Rough figures, taken from calculations and perturbed at random

approximate HSE06 run on zinc-blende GaP, Si on P's site finished: distance of the 0/-1 level below the conduction band = 2.19 eV